Surrogate-model predictions

Q: What does ML-estimated HSE06 give for Se on O's site next to W on Hf's site in monoclinic HfO2?
A: The pair binding energy at total charge -1 is 1.03 eV.